# A fitted model's guesses for real and hypothetical materials

At the ML-DFT (r2SCAN) level, Cd3BeSe4 [#121] shows a static k value of 9.9.